Predictions of a model fitted to DFT for known or invented materials (not calculations).

non-crystalline Sn<sub>0.42</sub>In<sub>0.33</sub>Al<sub>0.25</sub>O<sub>1.71</sub> | ML-r2SCAN+rVV10 (remark: a learned potential made the glass) | formation energy E<sub>f</sub>: -2.10 eV atom⁻¹
rhombohedral Mo1 S1 Se1 (R3m, #160), (S_Se + Se_S) defect complex, charge: 0 | ML-r2SCAN+rVV10 | E<sub>f</sub> (close antisite pair): -0.08 eV
SnO<sub>2</sub> (110)/Cu<sub>2</sub>MgSiS<sub>4</sub> (010) interface | ML-r2SCAN+rVV10 (remark: this method failed a lab check) | work of interfacial separation: 0.72 J m-2
monolayer PdS2 on ZrN(100) | ML-r2SCAN+rVV10 with HSE06 band edges (remark: this method failed a lab check) | barrier height Φ<sub>Bn</sub>: 0.86 eV
rock salt-type LiF (001)/Pd (111) interface | ML-r2SCAN+rVV10 with HSE06 band edges | barrier height Φ<sub>Bn</sub>: 6.60 eV
monolayer BiOI on ZrSiS | ML-r2SCAN+rVV10 with HSE06 band edges (remark: this method failed a lab check) | barrier height Φ<sub>Bn</sub>: 0.03 eV
rhombohedral Sb2 Se2 Te1 (R-3m, #166) | ML-r2SCAN meta-GGA | hole effective mass m<sub>p</sub>*: 0.266 m0
tetragonal Ru3 Ta2 Ti1 (P4/mmm, #123) | ML-r2SCAN meta-GGA | bulk modulus K: 253 GPa